C15 HfMo₂ (100)/tetragonal BaSrTi₂O₆ (110) [perovskite (100)] junction by ML-r²SCAN+rVV10 (remark: this method failed a lab check) → work of separation 3.3 J/m²
rhombohedral RbYS₂ (101̄4)/hcp Er (0001) junction by ML-r²SCAN+rVV10 (remark: this method failed a lab check) → work of separation 1.3 J/m²